Surrogate-model predictions

Compound & Method & Remark & Work of separation [J m-2] \\
\hline
TaAs(103) [I4_1md] covered by PaN(100) [Fm-3m] & estimated r2SCAN+rVV10 & - & 2.28 \\
Sr3SiO(010) [Pnma] covered by Cd2GeAs4(001) [Pnma] & estimated r2SCAN+rVV10 & - & 1.12 \\
Nb2Se3(10-1) [P2_1/m] covered by V3Ge(100) [Pm-3n] & estimated r2SCAN+rVV10 & - & 1.97 \\
CuInSe2(101) [I-42d] covered by CuSe2(010) [Pnnm] & estimated r2SCAN+rVV10 & this method failed a lab check: work of separation & 0.3 \\
Zn(0001) on PdSi(011) (MnP structure) & estimated r2SCAN+rVV10 & this method has passed no lab check, and failed one on pairs that react & 1.71 \\
P-421c Pd4Se(100) on I41/amd TiO2(112) & estimated r2SCAN+rVV10 & this method failed a lab check: work of separation & 1.16 \\
P4/nmm BiOI(001) on P213 FeSi(100) & estimated r2SCAN+rVV10 & - & 0.6 \\
ScAlN2(010) [Pmc2_1] [wurtzite (10-10)] covered by NdPdBi(110) [F-43m] & estimated r2SCAN+rVV10 & - & 1.73 \\
Bi4Se3(0001) [R-3m] covered by LuIr2(100) [Fd-3m] & estimated r2SCAN+rVV10 & - & 2.04 \\
Zn3P2(001) [P4_2/nmc] covered by MgO(100) [Fm-3m] & estimated r2SCAN+rVV10 & - & 0.48 \\
Pm-3m ScPt3(110) on Pmn21 AgCd2GaS4(100) & estimated r2SCAN+rVV10 & this method failed a lab check: work of separation & 2.13 \\
Fd-3m Si(100) on Pna21 CdP2(110) & estimated r2SCAN+rVV10 & - & 1.48 \\
Si3Ge(210) [P-4m2] [diamond structure (310)] covered by SrRuO3(010) [Pnma] & estimated r2SCAN+rVV10 & this method failed a lab check: work of separation & 2.59 \\
HoRh(110) [Pm-3m] covered by W5Si3(100) [I4/mcm] & estimated r2SCAN+rVV10 & - & 2.91 \\
Pd13Te3(100) [Fd-3m] covered by ScSe(100) [Fm-3m] & estimated r2SCAN+rVV10 & - & 2.35 \\
P21/c Ba2TiO4(001) on R-3m NaLuS2(10-14) & estimated r2SCAN+rVV10 & - & 1.08 \\